{"formula": "MgCN2", "sg": "P63/mmc", "case": "Mg-site vanadium", "xc": "ML-r2SCAN with HSE06 band edges", "remark": "further charges may be stable", "charge-state transition level (0/-) referenced to the VBM [eV]": 4.41}
{"formula": "FeSe2", "sg": "Pnnm", "case": "As on Se's site", "xc": "ML-r2SCAN with HSE06 band edges", "remark": "further charges may be stable", "charge-state transition level (0/-) referenced to the VBM [eV]": 0.58}
{"formula": "Ba2GaNbO6", "sg": "Fm-3m", "case": "N(O) defect", "xc": "ML-DD-RSH-CAM", "remark": "further charges may be stable", "charge-state transition level (0/-) referenced to the VBM [eV]": 2.43}
{"formula": "Ga2TeS4", "sg": "I4/m", "case": "O(S) defect", "xc": "ML-HSE06", "remark": "further charges may be stable", "charge-state transition level (0/-) referenced to the VBM [eV]": 1.93}
{"formula": "Ba3Nb2O2(PO4)4", "sg": "P-1", "case": "H(i) defect", "xc": "ML-r2SCAN with HSE06 band edges", "remark": "further charges may be stable", "charge-state transition level (0/-) referenced to the VBM [eV]": 4.50}
{"formula": "CaBe3O4", "sg": "Ama2", "case": "F on O's site", "xc": "ML-r2SCAN with HSE06 band edges", "remark": "further charges may be stable", "charge-state transition level (0/-) referenced to the VBM [eV]": 5.83}
{"formula": "AgIn3Sb2S2", "sg": "P212121", "case": "Va(Ag) defect", "xc": "ML-HSE06", "remark": "further charges may be stable", "charge-state transition level (0/-) referenced to the VBM [eV]": 0.02}
{"formula": "PbSe", "sg": "Fm-3m", "case": "Ba(Pb) defect", "xc": "ML-DD-RSH-CAM", "remark": "further charges may be stable", "charge-state transition level (0/-) referenced to the VBM [eV]": 1.13}
{"formula": "AgSO3F", "sg": "P21", "case": "N(O) defect", "xc": "ML-HSE06", "remark": "further charges may be stable", "charge-state transition level (0/-) referenced to the VBM [eV]": 1.71}
{"formula": "CuGaSSe", "sg": "Cc", "case": "Va(S) defect", "xc": "ML-HSE06", "remark": "further charges may be stable", "charge-state transition level (0/-) referenced to the VBM [eV]": 1.41}
{"formula": "ordered CdGe0.5Si0.5P2", "sg": "I-4", "case": "N(Si) defect", "xc": "ML-r2SCAN with HSE06 band edges", "remark": "further charges may be stable", "charge-state transition level (0/-) referenced to the VBM [eV]": 1.16}
{"formula": "δ-SrSiO3", "case": "Li(Sr) defect", "xc": "ML-HSE06", "remark": "further charges may be stable", "charge-state transition level (0/-) referenced to the VBM [eV]": 0.84}
{"formula": "GaSnIrS2", "sg": "Cm", "case": "S(Ga) defect", "xc": "ML-r2SCAN+rVV10 with HSE06 band edges", "remark": "further charges may be stable", "charge-state transition level (0/-) referenced to the VBM [eV]": 0.63}
{"formula": "ZnS", "sg": "P3m1", "case": "Cu on Zn's site", "xc": "ML-HSE06", "remark": "further charges may be stable", "charge-state transition level (0/-) referenced to the VBM [eV]": 1.03}
{"formula": "Al2Se3", "sg": "Cc", "case": "Mn(Al) defect", "xc": "ML-HSE06", "remark": "further charges may be stable", "charge-state transition level (0/-) referenced to the VBM [eV]": 0.46}
{"formula": "ZrSnS3", "sg": "Pnma", "case": "Nb(Zr) defect", "xc": "ML-DD-RSH-CAM", "remark": "further charges may be stable", "charge-state transition level (0/-) referenced to the VBM [eV]": 1.19}
{"formula": "BaGeO3", "sg": "P212121", "case": "interstitial O", "xc": "ML-DD-RSH-CAM", "remark": "further charges may be stable", "charge-state transition level (0/-) referenced to the VBM [eV]": 4.68}
{"formula": "wolframite-type GaNbO4", "case": "Nb(Ga) defect", "xc": "ML-DD-RSH-CAM", "remark": "further charges may be stable", "charge-state transition level (0/-) referenced to the VBM [eV]": 4.99}
{"formula": "ordered In0.875Al0.125P", "sg": "F-43m", "case": "Mg(In) defect", "xc": "ML-HSE06", "remark": "further charges may be stable", "charge-state transition level (0/-) referenced to the VBM [eV]": 0.05}
{"formula": "Ag2ZnSnS4", "sg": "I-4", "case": "Ag(Zn) defect", "xc": "ML-r2SCAN with HSE06 band edges", "remark": "further charges may be stable", "charge-state transition level (0/-) referenced to the VBM [eV]": 0.49}
{"formula": "NaLaGa4S8", "sg": "Fddd", "case": "Zn(Ga) defect", "xc": "ML-r2SCAN with HSE06 band edges", "remark": "further charges may be stable", "charge-state transition level (0/-) referenced to the VBM [eV]": 0.68}
{"formula": "Ba3TeO6", "sg": "P21/c", "case": "K(Ba) defect", "xc": "ML-HSE06", "remark": "further charges may be stable", "charge-state transition level (0/-) referenced to the VBM [eV]": 0.66}
{"formula": "Li2ZnSiS4", "sg": "Pmn21", "case": "Mg on Zn's site", "xc": "ML-r2SCAN+rVV10 with HSE06 band edges", "remark": "further charges may be stable", "charge-state transition level (0/-) referenced to the VBM [eV]": 4.18}
{"formula": "C2H6BaN8O4", "sg": "C2/c", "case": "Va(H) defect", "xc": "ML-HSE06", "remark": "further charges may be stable", "charge-state transition level (0/-) referenced to the VBM [eV]": 2.50}